{"formula": "Ba3P2O7", "sg": "C2/c", "xc": "ML-r2SCAN+rVV10", "energy difference between the first and second conduction bands [eV]": 0.07}
{"formula": "hexagonal HfS (hafnium monosulfide)", "sg": "P-6m2", "xc": "ML-r2SCAN", "stiffness coefficient c33 [GPa]": 310}
{"formula": "rhombohedral Pd3Y4", "sg": "R-3m", "xc": "ML-r2SCAN", "cohesive energy including spin-orbit coupling [eV atom⁻¹]": 4.83}
{"formula": "rhombohedral GaNiLa2", "sg": "R-3m", "xc": "ML-r2SCAN+rVV10", "remark": "probably metallic, and in good metals electrons carry most of the heat", "κL,min [W/(m K)]": 0.393}
{"formula": "monoclinic MgCu2SiSe3S", "sg": "Cm", "xc": "ML-DD-r2SCANH with spin-orbit coupling", "DD-r2SCANH minimum direct gap minus fundamental gap [eV]": 0.001}
{"formula": "tetragonal In5ZnZr4Th4", "sg": "I4/mmm", "xc": "ML-r2SCAN", "ωp,min [eV]": 2.09}
{"formula": "Zr2Ni/AlN(000-1) interface", "xc": "ML-r2SCAN with HSE06 band edges", "remark": "this method failed a lab check", "Schottky barrier Φp [eV]": 4.04}
{"formula": "C9H20Br5N", "sg": "I-4", "xc": "ML-r2SCAN + spin-orbit coupling", "valence-band spin-splitting coefficient α [eV Å]": 0.1460}